Surrogate-model predictions

Pm-3n Nb3Te(110) on Fm-3m Cs2SnCl6(100) was studied in ML-predicted r2SCAN+rVV10 (remark: this method failed a lab check: work of separation), where its work of separation equals 0.59 J/m².